{"compound": "amorphous Zr53Si30Ba10Zn7 oxide", "method": "ML-r2SCAN+rVV10", "remark": "a learned potential made the glass", "density [g/cm³]": 4.52}
{"compound": "glassy Ge24.7Sr17.9O37.3N20.1", "method": "ML-r2SCAN+rVV10", "remark": "a learned potential made the glass", "density [g/cm³]": 4.67}
{"compound": "amorphous Ge87Zn13 oxide", "method": "ML-r2SCAN+rVV10", "remark": "a learned potential made the glass", "density [g/cm³]": 3.89}
{"compound": "glassy Si33.8Nb2.2O46.1N17.9", "method": "ML-r2SCAN+rVV10", "remark": "a learned potential made the glass", "density [g/cm³]": 2.70}
{"compound": "glassy B13.5Ge11.4Hf10.7O64.4", "method": "ML-r2SCAN+rVV10", "remark": "a learned potential made the glass", "density [g/cm³]": 4.96}
{"compound": "glassy zirconium-lanthanum-boron (14 at.% Zr, 5 at.% La and 81 at.% B)", "method": "ML-DFT-r2SCAN", "remark": "a learned potential made the glass", "density [g/cm³]": 5.42}
{"compound": "glassy tin-phosphorus-selenium (8 at.% Sn, 59 at.% P and 33 at.% Se)", "method": "ML-r2SCAN+rVV10", "remark": "a learned potential made the glass", "density [g/cm³]": 3.71}
{"compound": "glassy Sn18.5Ga14.2In3.6O63.7", "method": "ML-r2SCAN+rVV10", "remark": "a learned potential made the glass", "density [g/cm³]": 6.23}